Estimates from a network trained on simulations (not simulated directly):

Calculations on Sr9La3Mg12Tc8 in Pmmn with ML-r²SCAN yield a formation energy from the elements of 0.03 eV atom⁻¹.

With ML-r²SCAN+U, we obtain for Zr2MnO6 in Amm2, orthorhombic (remark: without LO-TO splitting) a highest phonon wavenumber at q = 0 (without LO–TO splitting) of 775 cm-1.

Calculations on RuSrLi2Si in Cmcm, orthorhombic with ML-r²SCAN yield a formation energy from the elements of -0.25 eV atom⁻¹.

With ML-r²SCAN, we obtain for Sn4Ti7 in R-3m, rhombohedral a plasma frequency of 1.57 eV.

Calculations on glassy Co37Fe22B30Ta11 with ML-r²SCAN (remark: a learned potential made the glass) yield a density ρ of 9.43 g/cm³.

With ML-r²SCAN, we obtain for PtPdIr2 in P2/m, monoclinic a plasma frequency of 6.95 eV.

Calculations on N on Ga's site in Ga11O15N in P1 (in the growth that favours it most) with ML-r²SCAN with HSE06 band edges (remark: further charges may be stable) yield a ΔH_f (E_F = E_VBM + E_g/2) of 7.17 eV.

Calculations on IrK2Br4F2 in C2/m, monoclinic with ML-HSE yield an estimated band gap E_g of 1.38 eV.

With an ML model of the study of a defect (r²SCAN, against HSE06's band edges), we obtain for Sn on In's site in InP in F-43m (remark: further charges may be stable) a defect formation energy (DFE) with E_F at the center of the band gap, under defect-favoring growth conditions of -0.11 eV.

Calculations on Au7OsRe7CuO16 in P-6m2, hexagonal with ML-r²SCAN yield an estimated band gap E_g of 0.00 eV.

With ML-r²SCAN+rVV10, we obtain for Al0.83Sr0.17O0.693N0.481 glass (remark: a learned potential made the glass) a Young's modulus of elasticity of 147 GPa.

With ML-r²SCAN+rVV10, we obtain for RhTe2/single-layer α-In2Se3 (octahedral In down) an unrelaxed separation energy per unit area of 0.33 J/m2.

Calculations on KTaxSb1−xO3 (x = 0.5)/LaxY1−xLuO3 (x = 0.5) on AgNb0.75Sb0.25O3(001) with an ML model of a dielectric-dependent hybrid + SOC (remark: this method failed a lab check) yield a CBO (La0.5Y0.5LuO3 − KTa0.5Sb0.5O3) of 2.20 eV.

With ML-r²SCAN+U, we obtain for a neutral Vac_{Sr} center in Cr2SrO4 in Pmmn, orthorhombic (at the Sr-rich extreme) a formation energy of 7.00 eV.

Calculations on Ru (0001) on a Zr-terminated ZrB2 (0001) substrate with ML-r²SCAN+rVV10 (remark: this method failed a lab check) yield a work of separation of 5.42 J/m2.

Calculations on Th2Au2In in Immm with ML-r²SCAN yield a bulk resistivity at room temperature of 55 μΩ cm.

With ML-r²SCAN, we obtain for Cs6H3Br2Cl in C2/m, monoclinic an electronic dielectric permittivity ε_el (r2SCAN meta-GGA) of 2.62.

Calculations on RuTiSrKO6 in P21, monoclinic with ML-r²SCAN yield a formation energy from the elements of -2.45 eV atom⁻¹.

With ML-r²SCAN, we obtain for Cs2Be2GeS6 in P1 an electron band mass of 1.95 m_0.

Calculations on InP/InxAl1−xAs (x = 0.3125) on GaSb(001) with ML-HSE06 + SOC (remark: this method failed a lab check) yield a CBO (In0.3125Al0.6875As − InP) of 0.41 eV.

Calculations on Zn (0001) on a Li3PO4 (010) substrate with ML-r²SCAN+rVV10 with HSE06 band edges yield an n-SBH of 4.28 eV.

With ML-r²SCAN+rVV10, we obtain for 67.5SnO2-23.8Ga2O3-8.6Al2O3 glass (mol%) (remark: a learned potential made the glass) a density ρ of 5.87 g/cm³.

With ML-r²SCAN+rVV10, quasi-harmonic to first order, we obtain for As2Te3 in R-3m, rhombohedral a direction-averaged linear expansion coefficient α_L(300 K) computed with the r2SCAN functional of 19.2 ppm/°C.